Compound	Symmetry	System	Functional	Result
FrGeF3	Pmn21	-	ML-r2SCAN+rVV10	electron density-of-states effective mass 2.29 m_e
CsCuHfS3	Cmcm	at 300 K	ML-r2SCAN	frequency at 90% cumulative lattice thermal conductivity 140 cm-1
Na2Ta4O11	Cc	-	ML-r2SCAN	longitudinal g_max 26 mV m/N
MgMoO3	P21/m	-	ML-r2SCAN+U shifted to the HSE06 gap	E_onset (direct absorption, α = 10/μm) 2.23 eV
Ga3BiTe3	P213	-	ML-r2SCAN+rVV10	elastic modulus 54 GPa
H13C14BrO3	Pc	-	ML-r2SCAN+rVV10 shifted to the HSE06 gap	optical birefringence (λ → ∞) 0.30
Ga2IrIn	P21/m	-	ML-r2SCAN	real part of the relative permittivity at 633 nm 0.1
YPt6Al12	R-3m	-	ML-r2SCAN	real part of the relative permittivity at 633 nm 10.7
La2CoZn4	P4/nmm	-	ML-r2SCAN	v_l 3.89 km s⁻¹
ScMgInAl	Pmmm	-	ML-r2SCAN	lowest volume plasmon energy E_p 13.4 eV
MgAsP2	Cmmm	-	ML-r2SCAN	elastic modulus 75 GPa
CoAu2Cl8	P21/c	-	ML-r2SCAN+U	predicted volume deformation potential of the band gap a_V 0.97 eV
Rb2MgS2	R3m	-	ML-r2SCAN+rVV10	electron effective mass along c 0.33 m_e
Sc2RuGe	P4/mmm	-	ML-r2SCAN	absorptive part ε_2 of the interband dielectric function averaged from 800 to 2500 nm 29.6
Dy9Ta5Nb2Ag4O11	Immm	-	ML-r2SCAN	ε″ (interband, 1.5 eV) 15.0
Cs2CaI4	I4/mmm	-	ML-r2SCAN shifted to the HSE06 gap+SOC	E_onset (direct absorption, α = 10/μm) 5.09 eV